Estimated by a model fitted to DFT

## Mg2NF (101) covered by YbSi2 (10-11)
ML-r2SCAN+rVV10 results
remark: this method failed a lab check: work of separation
ideal work of separation: 1.17 J/m2

## CoSn (0001) covered by Fe3C (010)
ML-r2SCAN+rVV10 results
ideal work of separation: 4.65 J/m2

## PdTe (0001) covered by Pt (111)
ML-r2SCAN+rVV10 results
ideal work of separation: 2.77 J/m2

## LuRh2 (100) covered by Nb3Se4 (10-10)
ML-r2SCAN+rVV10 results
ideal work of separation: 2.07 J/m2

## Sr3GaN3 (0001) covered by Cr5B3 (112)
ML-r2SCAN+rVV10 results
remark: this method failed a lab check: work of separation
ideal work of separation: 2.66 J/m2

## TaN-terminated Ta2N (11−21)–CuAu (101) interface
ML-r2SCAN+rVV10 results
remark: this method has passed no lab check, and failed one on pairs that react
ideal work of separation: 3.14 J/m2

## KLaTe2 (10-14) covered by tetragonal MoO2 (001)
ML-r2SCAN+rVV10 results
remark: this method failed a lab check: work of separation
ideal work of separation: 1.43 J/m2

## Al (100) covered by TmIn3 (110)
ML-r2SCAN+rVV10 results
ideal work of separation: 1.67 J/m2

## SrNb4O6 (001) covered by NbRu (111)
ML-r2SCAN+rVV10 results
ideal work of separation: 2.55 J/m2

## La2O2S (01-11) covered by Na2S (110)
ML-r2SCAN+rVV10 results
ideal work of separation: 0.57 J/m2

## Ti (10-11) covered by MoGe2 (100)
ML-r2SCAN+rVV10 results
ideal work of separation: 4.03 J/m2

## ScAuSn (100) covered by Na3OCl (110)
ML-r2SCAN+rVV10 results
ideal work of separation: 0.82 J/m2